## amorphous Ta39Bi35Pb26 oxide
ML-r2SCAN with HSE06's shift results
remark: a learned potential made the glass; this method failed a lab check
estimated Tauc-plot optical bandgap: 3.69 eV

## Li11U2Tl4Ge3S14 in R3m
ML-r2SCAN+rVV10 results
average LTC at 300 K excluding isotope scattering, from r2SCAN Boltzmann transport calculations: 0.77 W/mK